Estimates from a network trained on simulations for possibly hypothetical materials (not first-principles results).

Task: estimate the ML-DFT-r2SCAN result for melt-quenched amorphous (SiO2)0.883(Y2O3)0.117 (remark: a learned potential made the glass).
Answer: predicted gap with tail states 4.81 eV

Q: What does ML-DFT-HSE06 give for amorphous Si45Te55 (remark: a learned potential made the glass)?
A: The predicted gap without tail states is 1.76 eV.

Task: estimate the ML-DFT-HSE06 result for amorphous P25Ge28S47 (remark: a learned potential made the glass).
Answer: predicted gap without tail states 2.35 eV

Q: What does ML-DFT-HSE06 give for amorphous Ge7Sb11Se82 (remark: a learned potential made the glass)?
A: The predicted gap without tail states is 1.92 eV.

Q: What does ML-DFT-HSE06 give for melt-quenched amorphous (SiO2)0.57(MgO)0.313(La2O3)0.117 (remark: a learned potential made the glass)?
A: The predicted gap with tail states is 5.65 eV.

Task: estimate the ML-DFT-r2SCAN result for melt-quenched amorphous (Al2O3)0.587(Sc2O3)0.248(TiO2)0.092(GeO2)0.073 (remark: a learned potential made the glass).
Answer: predicted gap with tail states 3.53 eV

Task: estimate the ML-DFT-HSE06 result for amorphous Se24Sb3Te73 (remark: a learned potential made the glass).
Answer: predicted gap without tail states 1.18 eV

Task: estimate the ML-DFT-HSE06 result for melt-quenched amorphous (SiO2)0.765(Y2O3)0.136(Al2O3)0.099 (remark: a learned potential made the glass).
Answer: predicted gap with tail states 5.83 eV

Task: estimate the ML-r2SCAN+D3 result for melt-quenched amorphous Ge22Si16Sb21Te31Se10 (remark: a learned potential made the glass).
Answer: predicted gap without tail states 1.11 eV

Q: What does ML-DFT-HSE06 give for melt-quenched amorphous Ge8Te73S19 (remark: a learned potential made the glass)?
A: The predicted gap without tail states is 1.32 eV.

Task: estimate the ML-DFT-r2SCAN result for melt-quenched amorphous (SiO2)0.96(SrO)0.04 (remark: a learned potential made the glass).
Answer: predicted gap with tail states 4.79 eV

Task: estimate the ML-r2SCAN+D3 result for amorphous Ge43Sb20Se37 (remark: a learned potential made the glass).
Answer: predicted gap without tail states 1.17 eV

Task: estimate the ML-DFT-HSE06 result for melt-quenched amorphous Si0.9La0.1O1.467N0.322 (remark: a learned potential made the glass).
Answer: predicted gap with tail states 4.74 eV

Task: estimate the ML-DFT-r2SCAN result for melt-quenched amorphous (Al2O3)0.504(SiO2)0.316(MgO)0.18 (remark: a learned potential made the glass).
Answer: predicted gap with tail states 4.17 eV

Q: What does ML-DFT-HSE06 give for melt-quenched amorphous Ge46Te13Se41 (remark: a learned potential made the glass)?
A: The predicted gap without tail states is 1.68 eV.

Task: estimate the ML-DFT-HSE06 result for melt-quenched amorphous Al0.44Ga0.37Y0.19O1.369N0.087 (remark: a learned potential made the glass).
Answer: predicted gap with tail states 4.31 eV

Q: What does ML-DFT-HSE06 give for melt-quenched amorphous Ge31As6Se63 (remark: a learned potential made the glass)?
A: The predicted gap without tail states is 2.16 eV.

Q: What does ML-DFT-r2SCAN give for amorphous Sb62Sc38 oxide (remark: a learned potential made the glass)?
A: The predicted gap with tail states is 2.94 eV.

Task: estimate the ML-r2SCAN+D3 result for melt-quenched amorphous Si3Te28Se69 (remark: a learned potential made the glass).
Answer: predicted gap without tail states 1.21 eV

Task: estimate the ML-DFT-r2SCAN result for melt-quenched amorphous (SiO2)0.93(ZrO2)0.05(MgO)0.02 (remark: a learned potential made the glass).
Answer: predicted gap with tail states 4.70 eV

Task: estimate the ML-r2SCAN+D3 result for melt-quenched amorphous As13Se87 (remark: a learned potential made the glass).
Answer: predicted gap without tail states 1.61 eV

Q: What does ML-DFT-HSE06 give for melt-quenched amorphous (Y2O3)0.266(MgO)0.456(SiO2)0.278 (remark: a learned potential made the glass)?
A: The predicted gap with tail states is 5.18 eV.

Task: estimate the ML-r2SCAN+D3 result for melt-quenched amorphous Si27Se73 (remark: a learned potential made the glass).
Answer: predicted gap without tail states 2.21 eV

Task: estimate the ML-DFT-r2SCAN result for melt-quenched amorphous Ga0.65Ti0.35O0.855N0.547 (remark: a learned potential made the glass).
Answer: predicted gap with tail states 2.32 eV

Task: estimate the ML-DFT-HSE06 result for melt-quenched amorphous Si0.51Al0.49O0.896N0.573 (remark: a learned potential made the glass).
Answer: predicted gap with tail states 4.35 eV

Q: What does ML-DFT-HSE06 give for melt-quenched amorphous Ga0.83Al0.17O1.306N0.129 (remark: a learned potential made the glass)?
A: The predicted gap with tail states is 3.77 eV.

Task: estimate the ML-DFT-r2SCAN result for melt-quenched amorphous Si0.68Sc0.32O1.577N0.175 (remark: a learned potential made the glass).
Answer: predicted gap with tail states 3.63 eV

Task: estimate the ML-DFT-HSE06 result for amorphous Ga32Te16Se36S16 (remark: a learned potential made the glass).
Answer: predicted gap without tail states 1.99 eV

Task: estimate the ML-DFT-HSE06 result for melt-quenched amorphous Si9As18Te58S15 (remark: a learned potential made the glass).
Answer: predicted gap without tail states 1.54 eV

Q: What does ML-DFT-r2SCAN give for melt-quenched amorphous Si0.78Ti0.22O1.505N0.33 (remark: a learned potential made the glass)?
A: The predicted gap with tail states is 2.22 eV.

Task: estimate the ML-r2SCAN+D3 result for melt-quenched amorphous Si45Te39Se16 (remark: a learned potential made the glass).
Answer: predicted gap without tail states 1.52 eV

Task: estimate the ML-DFT-HSE06 result for melt-quenched amorphous Ge22Si7Sb3Te62Se6 (remark: a learned potential made the glass).
Answer: predicted gap without tail states 1.36 eV